Estimates for ideal, clean interfaces

With ML-predicted r2SCAN+rVV10, we obtain for Ca$_2$PI(0001) with an In(001) overlayer (remark: this method failed a lab check: work of separation) an ideal work of separation (W$_{sep}$) of 0.21 J m⁻².
With ML-predicted r2SCAN+rVV10, we obtain for SrF$_2$(110) with a Sc$_3$InN(100) overlayer (remark: this method failed a lab check: work of separation) an ideal work of separation (W$_{sep}$) of 0.78 J m⁻².
Calculations on BeSe(110) with a Bi$_2$Se$_3$(0001) overlayer with ML-predicted r2SCAN+rVV10 yield an ideal work of separation (W$_{sep}$) of 0.21 J m⁻².
Calculations on Im-3m Ta(100) on Pnma CaSc2O4(100) with ML-predicted r2SCAN+rVV10 (remark: this method failed a lab check: work of separation) yield an ideal work of separation (W$_{sep}$) of 1.58 J m⁻².
Calculations on SrPd$_2$(110) with a Pt$_5$Se$_4$(001) overlayer with ML-predicted r2SCAN+rVV10 yield an ideal work of separation (W$_{sep}$) of 1.97 J m⁻².
With ML-predicted r2SCAN+rVV10, we obtain for Pm-3n V3Sb(111) on P-3m1 La2O3(0001) (remark: this method failed a lab check: work of separation) an ideal work of separation (W$_{sep}$) of 2.63 J m⁻².
With ML-predicted r2SCAN+rVV10, we obtain for ThS$_2$(100) with a Fe$_3$O$_4$(100) overlayer (remark: this method failed a lab check: work of separation) an ideal work of separation (W$_{sep}$) of 1.14 J m⁻².
Calculations on KErTe$_2$(0001) with a SrZnF$_4$(112) overlayer with ML-predicted r2SCAN+rVV10 yield an ideal work of separation (W$_{sep}$) of 0.43 J m⁻².
Calculations on Ag$_2$O(110) with a MoB$_2$(10-11) overlayer with ML-predicted r2SCAN+rVV10 (remark: this method failed a lab check: work of separation) yield an ideal work of separation (W$_{sep}$) of 3.38 J m⁻².
With ML-predicted r2SCAN+rVV10, we obtain for Pm-3n W(110) on Fm-3m Rb2Te(110) (remark: this method failed a lab check: work of separation) an ideal work of separation (W$_{sep}$) of 1.08 J m⁻².
With ML-predicted r2SCAN+rVV10, we obtain for SrCO$_3$(001) with a VB(010) overlayer (remark: this method failed a lab check: work of separation) an ideal work of separation (W$_{sep}$) of 1.57 J m⁻².
With ML-predicted r2SCAN+rVV10, we obtain for P4/mcc NbTe4(110) on Pm-3m TmMg(100) an ideal work of separation (W$_{sep}$) of 2.61 J m⁻².